Estimates for ideal, clean interfaces

* Cmcm NiB(010) on P63mc MoN(10-11): estimated r2SCAN+rVV10 work of separation 2.78 J/m²
* hexagonal Os(0001) grown on cubic ScB<sub>12</sub>(110): estimated r2SCAN+rVV10 work of separation 4.86 J/m²
* I41md NbAs(001) on Fd-3m SrPd2(100): estimated r2SCAN+rVV10 work of separation 2.86 J/m²
* cubic NdCd(100) grown on tetragonal MnIr(101): estimated r2SCAN+rVV10 work of separation 3.16 J/m²